Throughout this document, values are a machine-learned model's estimates of what the named functional would produce, not calculations or measurements. Some random noise has been added.

Within ML-HSE, the total binding energy (neutral cluster relative to all its separate neutral parts, positive if bound) for a vacant site bordered by one Te and two Mg in substitutional positions in diamond cubic silicon comes to about 6.4 eV.
According to ML-HSE, the total binding energy (neutral cluster relative to all its separate neutral parts, positive if bound) for a cluster of two As and one In substituted next to a vacancy in diamond cubic Si (Fd-3m) equals 5.55 eV.
As for Co on Ge's site next to Pt on Ge's site in diamond-cubic Ge (Fd-3m), the complex binding energy for neutral defects (energy released on pairing) with ML-HSE comes out at 0.30 eV.
Property: overall cluster binding energy (all species neutral, positive when more stable than the fully separated parts); system: a vacancy decorated with four As on adjacent substitutional sites in Ge; ML-HSE value: 6.0 eV.
Our ML-HSE estimate of the incremental binding energy (separate cluster and interstitial minus the combined complex, all neutral) for the Sn2V cluster in diamond-cubic Ge (Fd-3m) after capturing Ag at an interstitial site is about 2.9 eV.
For the sequential binding energy (energy with which the preformed neutral cluster holds one further neutral interstitial) of an extra Pd atom between lattice sites added to the GaV cluster in germanium, ML-HSE yields about 3.11 eV.
ML-HSE predicts the binding energy (positive if they attract) (between neutral defects) for the complex formed by substitutional Ti and substitutional Mg in Si to be about 1.87 eV.
As for Te on Ge's site next to interstitial Zn in diamond-cubic Ge (Fd-3m), the association energy for neutral defects (energy cost of separating the pair) with ML-HSE comes out at 0.7 eV.
Property: pairing energy for neutral defects (energy cost of separating the pair); system: a Mn–Au defect pair (Mn$_{i}$–Au$_{Ge}$) in diamond-cubic Ge (Fd$\bar{3}$m); ML-HSE value: 1.6 eV.
The value we adopt for the ML-HSE capture energy (drop in energy on adding one neutral interstitial to the neutral cluster) of the defect in Si-I made by adding an interstitial Cu atom to a single Se3V defect is about 2.16 eV.
ML-HSE puts the binding energy (positive if they attract) (between neutral defects) for Sc on Si's site next to interstitial Na in diamond cubic Si (Fd-3m) at 2.3 eV.
The binding energy for neutral pair from neutral constituents (energy released on pairing) obtained with ML-HSE for Br on Si's site next to Mn on Si's site in diamond cubic Si (Fd-3m) is 2.2 eV.
For Cr on Si's site next to interstitial Co in zinc-blende SiGe (F-43m, an ordered alloy), ML-HSE gives the binding energy (neutral defects, positive = bound) as 2.3 eV.
ML-HSE predicts the binding energy for neutral pair from neutral constituents (positive = bound) for Pd on Si's site next to interstitial Li in diamond cubic Si (Fd-3m) to be 1.63 eV.
Result for a pair made of tantalum at an interstitial site and a substitutional aluminum impurity in elemental silicon-I, ML-HSE level, binding energy (positive if they attract) (between neutral defects): 1.55 eV.
Entry for the H-Mn pair (H$_\text{i}$–Mn$_\text{i}$) in α-Ge: ML-HSE E$_{bind}$ (energy released on pairing) for neutral defects = 1.6 eV.
If ML-HSE is used for one Ru atom in an interstitial position trapped by a single SV defect in diamond cubic Si (Fd-3m), the resulting sequential binding energy (energy with which the preformed neutral cluster holds one further neutral interstitial) is 3.72 eV.
Checked the ML-HSE binding energy (positive if they attract) (between neutral defects) for the Bi-Co pair (Bi_Si–Co_Si) in Si and got 1.6 eV.
